Machine-learning estimates, not calculations

[ML-estimated HSE06] α-quartz SiO2, B at a Si site next to substitutional Sc on the Si sublattice (remark: shallow levels aren't counted): position of the +1/0 level above the VBM = 0.38 eV
[estimated HSE06] quartz-type GeO2, nearest-neighbor pair of silicon at a germanium site and substitutional molybdenum on the germanium sublattice (remark: shallow levels aren't counted): thermodynamic charge transition level (+1/0) from the valence band = 3.15 eV
[surrogate HSE06] silicon, Ag on Si's site next to Pd on Si's site (remark: shallow levels aren't counted): location of ε(0/-1) above the valence band edge = 0.62 eV
[ML-predicted HSE06] wurtzite AlN, Ta-on-Al substitution as a nearest neighbour of a single Ge atom replacing Al (remark: shallow levels aren't counted): ε(-1/-2) referenced to the valence band edge = 5.55 eV
[surrogate HSE06] 4H-SiC, interstitial O and Ti at a site normally held by C side by side (remark: shallow levels aren't counted): transition level above valence band (+1/0) = 1.26 eV
[surrogate HSE06] rutile TiO2, complex of an empty O lattice site and In at a site normally held by Ti at nearest-neighbour separation (remark: shallow levels aren't counted): +1/0 thermodynamic level (from VBM) = 3.02 eV
[estimated HSE06] monoclinic ZrO2, O monovacancy and the Se_O substitutional defect on neighbouring sites (remark: shallow levels aren't counted): +2/+1 ionization level above the VBM = 3.99 eV
[surrogate HSE06] diamond-cubic Ge (Fd-3m), complex of Cl substituting for Ge and a H atom at an interstitial site (remark: shallow levels aren't counted): transition level above valence band (+2/+1) = 0.39 eV
[ML-predicted HSE06] bixbyite In2O3 (Ia-3), Ca_In-Fe_In pair (remark: shallow levels aren't counted): ε(0/-1) referenced to the valence band edge = 1.12 eV